Surrogate-model predictions

At the surrogate DFT-HSE06 level, F on the O site next to interstitial Cu (F<sub>O</sub>–Cu<sub>i</sub>) in rhombohedral lanthanum aluminate (space group #167) shows a binding energy (positive if they attract) (F_O(+1) + Cu_i(-1) → F_O–Cu_i(0)) of 0.59 eV.
At the ML-DFT-HSE06 level, a P substitutional next to interstitial C (P<sub>Si</sub>–C<sub>i</sub>) in c-silicon (remark: shallow levels aren't counted) shows a transition level above valence band (+1/0) of 0.57 eV.
According to surrogate DFT-HSE06, Ta on the Zr site next to interstitial C (Ta<sub>Zr</sub>–C<sub>i</sub>) in m-zirconia has a binding energy (positive if they attract) (between neutral defects) of 1.61 eV.
According to ML-estimated DFT-HSE06, As on the Si site next to interstitial Cu (As<sub>Si</sub>–Cu<sub>i</sub>) in alpha-quartz silica (space group #154) has a binding energy (positive if they attract) (As_Si(-1) + Cu_i(-1) → As_Si–Cu_i(-2)) of 0.26 eV.
According to surrogate DFT-r2SCAN, Cd migration by the vacancy mechanism in Al2O3 (space group R-3c) (corundum, on Al's site, paired with a vacancy of Al, charge -3) has a migration barrier of 2.47 eV.
At the estimated DFT-HSE06 level, Be on the Ga site next to interstitial Cr (Be<sub>Ga</sub>–Cr<sub>i</sub>) in monoclinic gallium oxide shows a binding energy (positive if they attract) (Be_Ga(-1) + Cr_i(+2) → Be_Ga–Cr_i(+1)) of 1.69 eV.
According to ML-DFT-HSE06, Si on Hf's site next to interstitial Cu in HfO2 (space group Pca21) has a binding energy (positive if they attract) (Fermi level at the conduction band's bottom) of -0.6 eV.
At the surrogate DFT-HSE06 level, Mn on the Al site next to Y on the Al site (Mn<sub>Al</sub>–Y<sub>Al</sub>) in wurtzite aluminum nitride shows a binding energy (positive if they attract) (Mn_Al(0) + Y_Al(0) → Mn_Al–Y_Al(0)) of 0.21 eV.
At the estimated DFT-HSE06 level, La on In's site next to W on In's site in bixbyite In2O3 (space group Ia-3) shows a binding energy (positive if they attract) (Fermi level at the conduction band's bottom) of 0.19 eV.
According to surrogate DFT-HSE06, In on Ge's site next to Te on Ge's site in diamond-cubic Ge (space group Fd-3m) has a binding energy (positive if they attract) (Fermi level at mid-gap) of 0.89 eV.
At the surrogate DFT-HSE06 level, C on O's site next to Sr on Zn's site in wurtzite ZnO (space group P63mc) shows a binding energy (positive if they attract) (C_O(+2) + Sr_Zn(0) → C_O–Sr_Zn(+2)) of 0.58 eV.
According to ML-predicted DFT-r2SCAN, Hf migration by the vacancy mechanism in CaF2 (space group Fm-3m) (fluorite-type, on Ca's site, paired with a vacancy of Ca, charge -2) has a migration barrier of 2.49 eV.